Estimated by a model fitted to DFT

Compound & Theory & Remark & Work of separation W$_{sep}$ [J m⁻²] \\
\hline
MgB$_{2}$(10$\bar{1}$1) [P6/mmm]/NaI(110) [Fm$\bar{3}$m] interface & surrogate r2SCAN+rVV10 & this method failed a lab check: work of separation & 0.48 \\